Surrogate-model predictions

When Si on C's site next to interstitial Cu in 4H-SiC in P63mc is calculated with ML-estimated HSE, the binding energy (positive if they attract) (between neutral defects) is 0.53 eV.
We ran estimated r²SCAN on La migration by the interstitial mechanism in GaSb in F-43m (zinc-blende, charge +3) and found that its migration barrier is 1.43 eV.
We ran ML-estimated HSE on the calcium-gallium pair (CaHf–GaHf) in monoclinic HfZrO$_{4}$ (hafnium zirconate) in #7 (an ordered alloy) and found that its binding energy (positive if they attract) (Ca_Hf(0) + Ga_Hf(-1) → Ca_Hf–Ga_Hf(-1)) is 0.89 eV.
We ran ML-predicted HSE on Sn on Y's site next to Te on O's site in cubic Y2O3 in Ia-3 and found that its binding energy (positive if they attract) (Sn_Y(+1) + Te_O(+2) → Sn_Y–Te_O(+3)) is 0.38 eV.
When the iodine-vacancy pair (IO–VO) in wurtzite zinc monoxide is calculated with estimated HSE, the binding energy (positive if they attract) (I_O(+1) + v_O(0) → I_O–v_O(+1)) is 0.55 eV.
When the hafnium-yttrium pair (HfSi–YSi) in alpha-quartz silicon(IV) oxide in #154 is calculated with estimated HSE (remark: shallow levels aren't counted), the transition level above valence band (0/-1) is 2.44 eV.
When S migration by the interstitial mechanism in InP in F-43m (zinc-blende, charge -2) is calculated with ML-HSE, the migration barrier is 1.14 eV.
When P migration by the vacancy mechanism in TiO2 in I41/amd (anatase, on O's site, paired with a vacancy of O, charge +1) is calculated with ML-predicted r²SCAN, the migration barrier is 2.1 eV.
We ran surrogate HSE on the titanium-vacancy pair (TiGa–VGa) in zinc-blende gallium monoarsenide (remark: shallow levels aren't counted) and found that its transition level below conduction band (-1/-2) is 0.78 eV.
When the yttrium-chromium pair (Y$_\text{Ga}$–Cr$_\text{i}$) in wurtzite gallium mononitride is calculated with surrogate HSE, the binding energy (positive if they attract) (between neutral defects) is 0.32 eV.
When the hafnium-vacancy pair (HfAl–VAs) in zinc-blende aluminium arsenide is calculated with ML-HSE (remark: shallow levels aren't counted), the transition level above valence band (0/-1) is 1.76 eV.
When the magnesium-sulfur pair (MgSi–SSi) in diamond cubic elemental silicon is calculated with ML-predicted HSE, the binding energy (positive if they attract) (Mg_Si(-1) + S_Si(+1) → Mg_Si–S_Si(0)) is 2.73 eV.
When migration of the S$_\text{O}$–V$_\text{O}$ pair in rhombohedral LiTaO$_{3}$ (lithium metatantalate) in #161 (rhombohedral, neutral) is calculated with estimated r²SCAN, the migration barrier is 3.82 eV.
We ran surrogate HSE on the phosphorus-sulfur pair (PO–SO) in c-diindium trioxide and found that its binding energy (positive if they attract) (Fermi level at the host's own trapped hole's level) is -4.23 eV.
When the aluminum-sodium pair (AlHf–NaHf) in monoclinic hafnium(IV) oxide is calculated with ML-estimated HSE (remark: shallow levels aren't counted), the transition level above valence band (-1/-2) is 1.17 eV.
We ran ML-predicted HSE on Se migration by the interstitial mechanism in ZrO2 in P42/nmc (tetragonal, charge +2) and found that its migration barrier is 1.56 eV.
We ran ML-predicted HSE on the copper-hydrogen pair (Cu$_\text{i}$–H$_\text{i}$) in cubic diamond (carbon) and found that its binding energy (positive if they attract) (Cu_i(+1) + H_i(+1) → Cu_i–H_i(+2)) is -0.75 eV.
We ran ML-predicted HSE on the tungsten-indium pair (W$_\text{Ga}$–In$_\text{i}$) in CuAu-type InGaAs$_{2}$ (an ordered alloy) and found that its binding energy (positive if they attract) (Fermi level at the conduction band's bottom) is 0.44 eV.
When the sulfur-lithium pair (S$_\text{Ge}$–Li$_\text{i}$) in diamond-cubic germanium in #227 is calculated with ML-estimated HSE, the binding energy (positive if they attract) (S_Ge(0) + Li_i(+1) + 2 e⁻ → S_Ge–Li_i(-1)) is 0.65 eV.
When the manganese-zinc pair (MnAl–ZnAl) in w-aluminium nitride is calculated with estimated HSE (remark: shallow levels aren't counted), the transition level above valence band (0/-1) is 1.85 eV.
We ran surrogate HSE on the antimony-nickel pair (Sb$_\text{Hf}$–Ni$_\text{i}$) in zircon-type hafnium(IV) silicate and found that its binding energy (positive if they attract) (Sb_Hf(-2) + Ni_i(0) → Sb_Hf–Ni_i(-2)) is 0.97 eV.
When the silicon-nickel pair (Si$_\text{Te}$–Ni$_\text{i}$) in zinc-blende cadmium(II) telluride in #216 is calculated with estimated HSE, the binding energy (positive if they attract) (Si_Te(-2) + Ni_i(+1) → Si_Te–Ni_i(-1)) is 1.06 eV.
When the lanthanum-sulfur pair (LaGa–SO) in monoclinic gallium sesquioxide is calculated with ML-HSE, the binding energy (positive if they attract) (La_Ga(0) + S_O(+2) → La_Ga–S_O(+2)) is 0.25 eV.
When the tungsten-zinc pair (WSn–ZnSn) in rutile tin(IV) oxide in #136 is calculated with ML-predicted HSE, the binding energy (positive if they attract) (Fermi level at mid-gap) is 2.23 eV.